Rough figures, taken from calculations and perturbed at random

When F substituting for O neighboring a F interstitial (F_O–F_i) in IGZO (#10) (ordered alloy) is calculated with approximate HSE06, the (+1/0) CTL above the VBM is 0.28 eV.

When Cl on C's site next to Ga on Si's site in 4H-SiC (P63mc) is calculated with approximate HSE06, the pair binding energy for (Cl_C–Ga_Si)^-1 formed from Cl_C^0 + Ga_Si^-1 (energy cost of separating the pair) is 0.81 eV.

When As on Ge's site next to F on O's site in rutile GeO2 (P42/mnm) is calculated with approximate HSE06, the pair binding energy for Fermi level at the conduction band minimum (energy cost of separating the pair) is 1.21 eV.

We ran approximate HSE06 on O on N's site next to Si on Ga's site in wurtzite GaN (P63mc) and found that its pair binding energy for (O_N–Si_Ga)^0 formed from O_N^+1 + Si_Ga^+1 + 2 e⁻ (energy cost of separating the pair) is -0.84 eV.

We ran approximate HSE06 on Ta substituting for Hf neighboring Y substituting for Hf (Ta_Hf–Y_Hf) in monoclinic hafnium dioxide (#14) and found that its pair binding energy for (Ta_Hf–Y_Hf)^0 formed from Ta_Hf^+1 + Y_Hf^-1 (energy cost of separating the pair) is 0.49 eV.

When Ca substituting for Zr neighboring Ca substituting for Zr (Ca_Zr–Ca_Zr) in m-zirconium oxide is calculated with approximate HSE06 (remark: the host may rearrange around Ca_Zr–Ca_Zr(0); the host may rearrange around Ca_Zr(0)), the pair binding energy for (Ca_Zr–Ca_Zr)^0 formed from Ca_Zr^0 + Ca_Zr^0 (energy cost of separating the pair) is 0.38 eV.

We ran approximate HSE06 on Ca substituting for Ga neighboring a Li interstitial (Ca_Ga–Li_i) in beta-gallia and found that its pair binding energy for Fermi level at the host's own trapped hole's level (energy cost of separating the pair) is 0.15 eV.

We ran approximate HSE06 on Ru diffusing interstitially in zircon-type ZrSiO4 (q=+2) (remark: At the highest saddle the closed shell isn't the lowest electronic state; If the spin changes on the way, to 2 unpaired electrons, the barrier in r2SCAN could be as low as 1.82 eV; If the spin changes on the way, to 2 unpaired electrons, the barrier in HSE06 could be as low as 1.93 eV) and found that its migration barrier along [0 0 1] is 1.79 eV.

We ran approximate HSE06 on Hf substituting for Al neighboring Zn substituting for Al (Hf_Al–Zn_Al) in sapphire (aluminium oxide) and found that its pair binding energy for (Hf_Al–Zn_Al)^-1 formed from Hf_Al^0 + Zn_Al^-1 (energy cost of separating the pair) is 0.23 eV.

We ran approximate HSE06 on an oxygen–silicon divacancy (V_O–V_Si) in hafnium orthosilicate (#141) (remark: the host may rearrange around v_O–v_Si(-4); v_O–v_Si(-4) may not be converged; v_O–v_Si can rearrange into a lower defect) and found that its (−3/−4) CTL above the VBM is 6.82 eV.

When C substituting for B neighboring Si substituting for B (C_B–Si_B) in c-boron nitride is calculated with approximate HSE06, the pair binding energy for Fermi level at the conduction band minimum (energy cost of separating the pair) is 1.97 eV.

When Y substituting for Al neighboring a missing N atom (Y_Al–V_N) in aluminum nitride is calculated with approximate HSE06 (remark: at or just beyond a band edge in HSE06), the (−2/−3) CTL above the VBM is 6.07 eV.

We ran approximate HSE06 on F substituting for O neighboring Mg substituting for Al (F_O–Mg_Al) in rhombohedral lanthanum aluminum oxide and found that its (+1/0) CTL above the VBM is 0.08 eV.

When W substituting for In neighboring Zn substituting for In (W_In–Zn_In) in bixbyite indium sesquioxide is calculated with approximate HSE06, the pair binding energy for neutral defects (energy cost of separating the pair) is 3.03 eV.

We ran approximate HSE06 on Si on Ga's site next to interstitial H in CuAu-I ordered InGaAs2 (P-4m2) (an ordered alloy) (remark: Si_Ga–H_i(+2) can rearrange into a lower defect) and found that its pair binding energy for (Si_Ga–H_i)^+2 formed from Si_Ga^+1 + H_i^+1 (energy cost of separating the pair) is -0.09 eV.

When P on Si's site next to P on Si's site in Si2N2O (Cmc21) is calculated with approximate HSE06, the pair binding energy for (P_Si–P_Si)^+2 formed from P_Si^+1 + P_Si^+1 (energy cost of separating the pair) is -0.96 eV.

We ran approximate HSE06 on B substituting for Ga neighboring a missing As atom (B_Ga–V_As) in gallium(III) arsenide (remark: B_Ga–v_As can rearrange into a lower defect; v_As can rearrange into a lower defect) and found that its pair binding energy for neutral defects (energy cost of separating the pair) is 0.11 eV.

We ran approximate HSE06 on N on O's site next to Y on Zr's site in HfZrO4 (Pc) (an ordered alloy) and found that its pair binding energy for (N_O–Y_Zr)^+3 formed from N_O^+4 + Y_Zr^-1 (energy cost of separating the pair) is 0.56 eV.

We ran approximate HSE06 on N on a lattice site neighboring an O interstitial (N_Si–O_i) in silicon and found that its (+1/0) CTL above the VBM is 0.46 eV.

When Mg substituting for Sc neighboring Mg substituting for Sc (Mg_Sc–Mg_Sc) in cubic scandium(III) oxide is calculated with approximate HSE06 (remark: the host may rearrange around Mg_Sc–Mg_Sc(+1); the host may rearrange around Mg_Sc(+1)), the pair binding energy for (Mg_Sc–Mg_Sc)^+1 formed from Mg_Sc^0 + Mg_Sc^+1 (energy cost of separating the pair) is 1.09 eV.

We ran approximate r2SCAN on Ru diffusing interstitially in zinc(II) selenide (q=0, unpaired electrons: 2) and found that its migration barrier for 3D diffusion is 0.53 eV.

We ran approximate HSE06 on C on O's site next to interstitial Li in α-quartz SiO2 (P3221) (remark: the host may rearrange around C_O–Li_i(+3); C_O–Li_i(+3) may not be converged; C_O–Li_i(+1) is lower with its parts further apart) and found that its (+3/+1) CTL above the VBM is 1.36 eV.

When Ga substituting for Zn neighboring a missing O atom (Ga_Zn–V_O) in zinc(II) oxide is calculated with approximate HSE06, the pair binding energy for Fermi level at the valence band maximum (energy cost of separating the pair) is -1.25 eV.

When Cl substituting for S neighboring Nb substituting for Mo (Cl_S–Nb_Mo) in 2H-molybdenum(IV) sulfide is calculated with approximate HSE06, the pair binding energy for (Cl_S–Nb_Mo)^0 formed from Cl_S^+1 + Nb_Mo^-1 (energy cost of separating the pair) is 0.82 eV.

When Mg substituting for Ti (Mg_Ti) in anatase titania is calculated with approximate HSE06 (remark: the host may rearrange around Mg_Ti(+1)), the (+1/0) CTL below the CBM is 2.77 eV.

We ran approximate HSE06 on N on P's site next to a vacancy of Ga in zinc-blende GaP (F-43m) (remark: N_P–v_Ga can rearrange into a lower defect; v_Ga can rearrange into a lower defect) and found that its pair binding energy for (N_P–V_Ga)^-2 formed from N_P^0 + V_Ga^-2 (energy cost of separating the pair) is 0.62 eV.

When a H interstitial neighboring a H interstitial (H_i–H_i) in wurtzite beryllia is calculated with approximate HSE06, the pair binding energy for neutral defects (energy cost of separating the pair) is 4.43 eV.

We ran approximate HSE06 on C substituting for N neighboring O substituting for N (C_N–O_N) in β-silicon nitride (remark: C_N–O_N(-1) has rearranged away from the named sites; the host may rearrange around C_N–O_N(-1); C_N–O_N(-2) has rearranged away from the named sites; the host may rearrange around C_N–O_N(-2)) and found that its (−1/−2) CTL above the VBM is 3.87 eV.

When Si on B's site next to a vacancy of B in cubic BAs (F-43m) is calculated with approximate HSE06, the pair binding energy for neutral defects (energy cost of separating the pair) is 2.4 eV.